Learned estimates of DFT results

When tetragonal BaO6SnSrZr (P4/nmm) is calculated with ML-r2SCAN+rVV10, the C11 is 307 GPa.